Learned estimates of DFT results for known or invented materials (not simulated directly).

Crystal  Space group  System  Theory  Remark  Formation energy E$_{f}$ of the defect with charge +1 for a Fermi level at the top of the valence band [eV]
triclinic KNa$_{2}$P$_{3}$O$_{9}$  P-1  point defect $\mathrm{Al_{Na}}$, defect formation energy minimized over growth conditions  ML-r2SCAN with HSE06 band edges  further charges may be stable  -0.88
tetragonal lithium aluminum selenide  I-42d  point defect $\mathrm{Se_{Al}}$, defect formation energy minimized over growth conditions  ML-r2SCAN with HSE06 band edges  further charges may be stable  0.43
cubic gallium(III) arsenide  F-43m  point defect $\mathrm{Si_{Ga}}$, defect formation energy minimized over growth conditions  ML-r2SCAN with HSE06 band edges  further charges may be stable  -0.32
SrSF  Cmce  interstitial H, in the growth that favours it most  ML-r2SCAN with HSE06 band edges  further charges may be stable  1.13
AgHg2BS4  Pmn21  Ag on Hg's site, in the growth that favours it most  ML-r2SCAN with HSE06 band edges  further charges may be stable  0.48
orthorhombic ZnGeAsP  I2$_{1}$2$_{1}$2$_{1}$  point defect $\mathrm{H_{i}}$, defect formation energy minimized over growth conditions  ML-r2SCAN with HSE06 band edges  further charges may be stable  0.94
Pr5Si2O8(SO3)3F  P-1  Si vacancy, in the growth that favours it most  ML-r2SCAN with HSE06 band edges  further charges may be stable  3.05
orthorhombic mercuric selenide  Pnma  point defect $\mathrm{F_{Se}}$, defect formation energy minimized over growth conditions  ML-r2SCAN+rVV10 with HSE06 band edges  further charges may be stable  0.12
Os3As2S4  P21/c  interstitial H, in the growth that favours it most  ML-r2SCAN with HSE06 band edges  further charges may be stable  0.80
orthorhombic BaGa$_{4}$O$_{7}$  Pmn2$_{1}$  point defect $\mathrm{H_{i}}$, defect formation energy minimized over growth conditions  ML-r2SCAN with HSE06 band edges  further charges may be stable  -2.34
monoclinic YTa$_{3}$O$_{9}$  C2/m  point defect $\mathrm{Y_{Ta}}$, defect formation energy minimized over growth conditions  ML-r2SCAN with HSE06 band edges  further charges may be stable  3.59
orthorhombic WMoS$_{4}$  Amm2  point defect $\mathrm{F_{S}}$, defect formation energy minimized over growth conditions  ML-r2SCAN+rVV10 with HSE06 band edges  further charges may be stable  0.76
tetragonal thorium nitride bromide  P4/nmm  point defect $\mathrm{C_{N}}$, defect formation energy minimized over growth conditions  ML-r2SCAN+rVV10 with HSE06 band edges  further charges may be stable  0.41
rhombohedral zinc metagermanate  R3c  point defect $\mathrm{F_{O}}$, defect formation energy minimized over growth conditions  ML-r2SCAN with HSE06 band edges  further charges may be stable  -2.41
Bi2TeSe2  R-3m  F on Se's site, in the growth that favours it most  ML-r2SCAN+rVV10 with HSE06 band edges  further charges may be stable  0.02
monoclinic calcium magnesium metasilicate  C2/c  point defect $\mathrm{Sb_{Mg}}$, defect formation energy minimized over growth conditions  ML-r2SCAN with HSE06 band edges  further charges may be stable  -2.42